Properties predicted by machine learning for materials that may not exist (not first-principles results).

ML-r2SCAN+rVV10 predicts that the (02-21) surface of Cd5OSe4 (R-3m) (from the bulk band edges) has an ionisation energy of 5.73 eV.

ML-r2SCAN+rVV10 predicts that the (110) face of tetragonal K₄OF₂ (I4/mmm, tetragonal) (from the bulk band edges) has an ionisation energy of 1.78 eV.

ML-r2SCAN+rVV10 predicts that the (001) face of monoclinic CrPSe₄ (C2/m, monoclinic) (from the bulk band edges) has an ionisation energy of 5.63 eV.

ML-DFT-HSE06 predicts that the (001) face of orthorhombic SrYCuS₃ (Cmcm, orthorhombic) (from the bulk band edges) has an ionisation energy of 5.43 eV.

ML-r2SCAN+rVV10 gives the (010) surface of CdHg2S3 (Imm2) (from the bulk band edges) an ionisation energy of 6.01 eV.

ML-DFT-r2SCAN gives the (101̄1) face of takedaite (Ca₃(BO₃)₂) (from the bulk band edges) an ionisation energy of 5.01 eV.

ML-DFT-HSE06 gives the (001) face of orthorhombic CoPS₄ (I222, orthorhombic) (from the bulk band edges) an ionisation energy of 6.61 eV.

ML-DFT-r2SCAN gives the (10-11) surface of Y2MgGeO6 (R-3) (from the bulk band edges) an ionisation energy of 5.02 eV.

ML-DFT-HSE06 predicts that the (100) face of monoclinic NiGa₂GeO₆ (C2/c, monoclinic) (from the bulk band edges) has an ionisation energy of 8.55 eV.

ML-DFT-HSE06 predicts that the (001) face of triclinic MgCrN₂O₇ (P1̄, triclinic) (from the bulk band edges) has an ionisation energy of 7.76 eV.

ML-DFT-HSE06 predicts that the (210) face of monoclinic HfTiO₄ (P2/c, monoclinic) (from the bulk band edges) has an ionisation energy of 8.34 eV.

ML-DFT-HSE06 predicts that the (111) face of orthorhombic GeSe₃ (Pmn2₁, orthorhombic) (from the bulk band edges) has an ionisation energy of 5.95 eV.